Estimates for ideal, clean interfaces

ML-r2SCAN+rVV10 predicts that orthorhombic PrScO3 (001) with a cubic NbO (110) overlayer (remark: this method failed a lab check: work of separation) has a work of separation (WoS) of 2.22 J/m^2.

ML-r2SCAN+rVV10 gives Pd2Si (10−11) (Fe2P structure) with a Sr (111) overlayer (remark: this method has passed no lab check, and failed one on pairs that react) an interfacial cleavage energy of 2.25 J/m^2.

ML-r2SCAN+rVV10 predicts that P63/mmc NiSb(0001) on P42/mnm RuO2(101) has a work of separation (WoS) of 2.34 J/m^2.

ML-r2SCAN+rVV10 predicts that NiSi (210) (MnP structure) with an Y (0001) overlayer (remark: this method has passed no lab check, and failed one on pairs that react) has an interfacial cleavage energy of 3.32 J/m^2.

ML-r2SCAN+rVV10 predicts that tetragonal MgF2 (100) with a monoclinic AlNbO4 (20-1) overlayer has a work of separation (WoS) of 0.64 J/m^2.

ML-r2SCAN+rVV10 predicts that P63/mmc Tb(0001) on R-3m MoB2(10-14) has a work of separation (WoS) of 3.86 J/m^2.

ML-r2SCAN+rVV10 predicts that face-centered cubic Al (110) with a tetragonal MoO2 (101) overlayer has a work of separation (WoS) of 2.33 J/m^2.

ML-r2SCAN+rVV10 predicts that cubic LaSn3 (111) with a 413 MAX phase AlTi4N3 (0001) overlayer has a work of separation (WoS) of 3.17 J/m^2.

ML-r2SCAN+rVV10 gives orthorhombic BiInO3 (010) with a monoclinic SrBiO3 (10-1) overlayer a work of separation (WoS) of 1.95 J/m^2.

ML-r2SCAN+rVV10 predicts that face-centered cubic Au (111) with an orthorhombic BiTi8O7 (010) overlayer has a work of separation (WoS) of 1.87 J/m^2.

ML-r2SCAN+rVV10 gives hexagonal Mg (10-11) with a rhombohedral PdCoO2 (01-12) overlayer a work of separation (WoS) of 2.75 J/m^2.

ML-r2SCAN+rVV10 predicts that MgCu2-type HfMo2 (100) with a fcc Cu (111) overlayer has a work of separation (WoS) of 3.6 J/m^2.

ML-r2SCAN+rVV10 gives P6/mmm BaAg5(10-10) on P6/mmm TaB2(10-11) a work of separation (WoS) of 1.62 J/m^2.

ML-r2SCAN+rVV10 gives orthorhombic FeP2 (001) with a hexagonal Mg (0001) overlayer (remark: this method failed a lab check: work of separation) a work of separation (WoS) of 2.15 J/m^2.

ML-r2SCAN+rVV10 gives cubic BaO (100) with a sodalite-type Ca4Al6O13 (100) overlayer a work of separation (WoS) of 1.26 J/m^2.

ML-r2SCAN+rVV10 gives rhombohedral NaTmS2 (0001) with a tetragonal Cu2ZnGeSe4 (101) overlayer a work of separation (WoS) of 0.44 J/m^2.